Estimates for ideal, clean interfaces

We ran ML-r²SCAN+rVV10 on a BaMg2As2(0001)/LaCuO2(11-20) stack and found that its work per unit area to separate the interface into two free surfaces is 0.93 J/m^2. When a Sr2Nb2O7(010)/KZnF3(110) stack is calculated with ML-r²SCAN+rVV10, the work per unit area to separate the interface into two free surfaces is 0.81 J/m^2. We ran ML-r²SCAN+rVV10 on a Hf3Te2(001)/Sc2O2S(0001) stack (remark: this method failed a lab check: work of separation) and found that its work per unit area to separate the interface into two free surfaces is 0.29 J/m^2. When I-42d CuInSe2(110) on Fm-3m Rb2TeCl6(110) is calculated with ML-r²SCAN+rVV10, the work per unit area to separate the interface into two free surfaces is 0.4 J/m^2. We ran ML-r²SCAN+rVV10 on a PdTe(10-11)/Ga(001) stack and found that its work per unit area to separate the interface into two free surfaces is 1.46 J/m^2. We ran ML-r²SCAN+rVV10 on Mo(110) on Nb2C(01−12) (anti-CdI2 structure) (remark: this method has passed no lab check, and failed one on pairs that react) and found that its reversible work per unit area to separate the interface into two free surfaces is 3.99 J/m^2. When an ErSb(100)/AuZn(110) stack is calculated with ML-r²SCAN+rVV10, the work per unit area to separate the interface into two free surfaces is 1.44 J/m^2. We ran ML-r²SCAN+rVV10 on the Ta2C(0001) (anti-CdI2 type)–CoAl(110) interface (remark: this method has passed no lab check, and failed one on pairs that react) and found that its reversible work per unit area to separate the interface into two free surfaces is 5.08 J/m^2. When a MoGe2(001)/Nb2GaC(10-10) stack is calculated with ML-r²SCAN+rVV10, the work per unit area to separate the interface into two free surfaces is 2.67 J/m^2. We ran ML-r²SCAN+rVV10 on Pm-3m TiIr3(110) on Pm-3m VRh3(100) and found that its work per unit area to separate the interface into two free surfaces is 5.54 J/m^2. When I4/mcm Ta5Si3(110) on Fm-3m InTe(110) is calculated with ML-r²SCAN+rVV10, the work per unit area to separate the interface into two free surfaces is 2.35 J/m^2. We ran ML-r²SCAN+rVV10 on a Hf2S(10-12)/ScSi(111) stack and found that its work per unit area to separate the interface into two free surfaces is 2.69 J/m^2.